Approximate values from a learned model for real and hypothetical materials (not first-principles results):

crystal & space group & method & bulk modulus [GPa] \\
\hline
Sc$_4$SnGe$_8$ & Pmm2 & ML-r²SCAN & 79 \\
LiCu$_3$MnTeO$_6$ & C2 & ML-r2SCAN+U & 109 \\
Co$_2$NiGe$_3$ & C2/m & ML-r²SCAN & 157 \\
Zr$_5$Cu$_4$ & I4/mmm & ML-r²SCAN & 118 \\
Tm2ScHS4 & P21212 & ML-r²SCAN & 82 \\
LiW$_3$Re$_3$S$_8$ & R3 & ML-r2SCAN+rVV10 & 81 \\
PrRhSi$_2$ & Cmcm & ML-r²SCAN & 124 \\
trithorium tetranitride & R$\bar{3}$m & ML-r²SCAN & 153 \\